Rough figures, taken from calculations and perturbed at random

3C-SiC (space group F-43m), O on C's site by approximate HSE06 → thermodynamic +2/+1 level above the valence band 1.68 eV
monoclinic HfO2 (space group P21/c), S-on-O substitution paired with an interstitial N atom at nearest-neighbour distance by approximate HSE06 (remark: S_O–N_i(+5) can rearrange into a lower defect; S_O–N_i(+5) may not be converged; S_O–N_i(+3) can rearrange into a lower defect; S_O–N_i can rearrange into a lower defect; a level of S_O–N_i may be missing) → (+5/+3) level measured from the valence band maximum 1.27 eV